Machine-learning estimates for possibly hypothetical materials

Within ML-DFT (r2SCAN), a Hf₃MnRu₄(1 0 0) slab (P4/mmm) is found to have a work function of 3.9 eV.
Ca₄Au₃Ni (Pmm2) was studied in ML-DFT (r2SCAN), where its bulk modulus equals 50 GPa.
WFe₆Sn₄ (I4mm) was studied in ML-DFT (r2SCAN), where its shear modulus equals 44 GPa.
Within ML-r2SCAN+rVV10, C₈H₆O₄ (P2₁/c) is found to have a formation energy of -0.4 eV/atom.
a CaIrGa₆(0 0 1) slab (P4/mmm) was studied in ML-DFT (r2SCAN), where its surface energy equals 1.0 J/m2.
Within ML-r2SCAN+rVV10 with HSE06 band edges, the MgS(100) [Fm3̄m]/SrZn₂As₂(101̄1) [P3̄m1] interface is found to have a valence offset (film less substrate) of -2.3 eV.
N on O's site in BaPbTi2O6 (I4mm) was studied in an ML model of the study of a defect (r2SCAN, against HSE06's band edges) (remark: further charges may be stable), where its defect's formation energy in mid-gap, under the growth that favours it equals 2.8 eV.
RhIn₃ (Pm3̄m) was studied in ML-r2SCAN+rVV10, quasi-harmonic to first order, where its mean linear thermal expansion at 300 K by r2SCAN equals 15 10⁻⁶/K.